Machine-learning estimates, not calculations

estimated HSE06 predicts that the (V_Be + Sr_Be) complex in wurtzite BeO (remark: shallow levels aren't counted) has a transition level below conduction band (+2/+1) of 9.25 eV.
surrogate HSE06 gives the (Ga_N + Ag_Al) complex in wurtzite AlN (space group P63mc) a binding energy (positive if they attract) (Ag_Al(-2) + Ga_N(0) → Ag_Al–Ga_N(-2)) of 0.75 eV.
ML-estimated HSE06 predicts that As migration by the vacancy mechanism in La2O3 (space group P-3m1) (hexagonal, on O's site, paired with a vacancy of O, charge +1) has a migration barrier of 1.95 eV.
estimated HSE06 predicts that the (P_N + Ba_Ga) complex in wurtzite GaN (space group P63mc) has a binding energy (positive if they attract) (Ba_Ga(+1) + P_N(0) → Ba_Ga–P_N(+1)) of 0.6 eV.
estimated HSE06 predicts that the (Ca_i + C_i) complex in fluorite CaF2 has a binding energy (positive if they attract) (between neutral defects) of 4.23 eV.
estimated HSE06 predicts that the (N_i + Cr_i) complex in zinc-blende Si0.5Ge0.5 (space group F-43m) (ordered alloy) has a binding energy (positive if they attract) (between neutral defects) of 1.64 eV.
ML-predicted HSE06 predicts that Al on Si's site next to interstitial C in HfSiO4 (space group I41/amd) has a binding energy (positive if they attract) (Al_Si(-1) + C_i(0) → Al_Si–C_i(-1)) of 0.33 eV.
estimated HSE06 predicts that the (Na_i + Sc_Zr) complex in ordered Hf0.5Zr0.5O2 (space group Pc) (ordered alloy) (remark: shallow levels aren't counted) has a transition level above valence band (+1/0) of 0.54 eV.